ML estimates for possibly hypothetical materials

ML-r2SCAN run on CaAuZnGe2 in I-4m2 finished: unscreened intraband plasma energy = 4.89 eV
ML-r2SCAN run on tetragonal Zr₇Sc₅Co₅MoPd₆ in P4mm finished: unscreened intraband plasma energy = 3.51 eV